Surrogate-model predictions for possibly hypothetical materials:

[ML-HSE06 hybrid DFT] Gd2TaO5 (space group P21/c): formation energy = -3.31 eV/atom
[ML-HSEsol] LiGaSn2Te6 (space group Cc): formation energy = -0.37 eV/atom
[ML-r2SCAN meta-GGA] Mn13AlCo3Cu (space group Amm2): formation energy = -0.06 eV/atom
[ML-HSE06 hybrid DFT] NaZn2BSe4 (space group Pna21): formation energy = -0.72 eV/atom
[ML-rev-vdW-DF2] Hf2CCl2 (space group P-3m1): formation energy = -1.59 eV/atom
[ML-r2SCAN meta-GGA] Cu2NiTa2O8 (space group P-1): formation energy = -2.07 eV/atom
[ML-r2SCAN meta-GGA] Sr4SnSi3N8 (space group P21/m): formation energy = -1.17 eV/atom
[ML-r2SCAN meta-GGA] Co5CuGa6 (space group P-1): formation energy = -0.13 eV/atom
[ML-r2SCAN meta-GGA] Na8Ca4TiPd6O19 (space group P63mc): formation energy = -1.82 eV/atom
[ML-r2SCAN+rVV10] LiCa6Mg4ScS12 (space group C2): formation energy = -2.12 eV/atom
[ML-HSE06+D3] Zn2In2GeP2S5 (space group Pmm2): formation energy = -0.53 eV/atom
[ML-r2SCAN meta-GGA] TaMn2Ga5 (space group I4/mmm): formation energy = -0.17 eV/atom